Estimated by a model fitted to DFT

formula & symmetry & case & theory & pair binding energy at total charge -6 [eV] \\
\hline
monoclinic HfO2 & P21/c & Si at a Hf site beside substitutional O on the Hf sublattice & estimated HSE06 & -0.11 \\